ML estimates for real and hypothetical materials.

- K6LiU4CuSe12 (Pm): ML-DFT-r2SCAN modulus of rigidity 17.2 GPa
- Ba<sub>6</sub>CaThNb<sub>8</sub>O<sub>29</sub> (C2/m, #12): ML-DFT-r2SCAN modulus of rigidity 62 GPa
- In3Rh4Sn (R-3m): ML-DFT-r2SCAN modulus of rigidity 46.4 GPa
- TiNb<sub>2</sub>Mo (Immm, #71): ML-DFT-r2SCAN modulus of rigidity 52 GPa
- Zr6Re2Si4OsRh (I41md): ML-DFT-r2SCAN modulus of rigidity 86 GPa
- YbInS13 (P-4m2): ML-DFT-r2SCAN modulus of rigidity 8.3 GPa
- Y<sub>5</sub>Te<sub>4</sub>Br (I4/m, #87): ML-r2SCAN+rVV10 modulus of rigidity 22.3 GPa
- CaPdRu<sub>4</sub>As<sub>4</sub> (P4/mmm, #123): ML-DFT-r2SCAN modulus of rigidity 53 GPa
- K<sub>3</sub>Ta<sub>2</sub>TcO<sub>8</sub>F (P2, #3): ML-DFT-r2SCAN modulus of rigidity 92 GPa
- MgMnGa<sub>2</sub>O<sub>6</sub> (R3, #146): ML-r2SCAN+U modulus of rigidity 105 GPa
- Ca<sub>7</sub>La<sub>3</sub>Nb<sub>3</sub>In<sub>2</sub>O<sub>22</sub> (Pc, #7): ML-DFT-r2SCAN modulus of rigidity 69 GPa
- TiVCu<sub>8</sub>Ni<sub>8</sub>Ge<sub>4</sub> (Immm, #71): ML-DFT-r2SCAN modulus of rigidity 65 GPa
- ZnSc6S4 (Cmcm): ML-DFT-PBEsol modulus of rigidity 48.4 GPa
- Ti2Fe2In (C2/c): ML-DFT-r2SCAN modulus of rigidity 42.7 GPa
- La2GeN2 (I4/mmm): ML-DFT-r2SCAN modulus of rigidity 43.8 GPa
- NbTe3As3SeF8 (Immm): ML-r2SCAN+rVV10 modulus of rigidity 11.7 GPa